Surrogate-model predictions for real and hypothetical materials (not calculations).

Calculations on CdKRhF6 in R3m with ML-DFT-r2SCAN yield an electron effective mass of 2.73 m_e.

Calculations on MgInF5 in Fmm2 with ML-r2SCAN+U yield an electron effective mass of 0.56 m_e.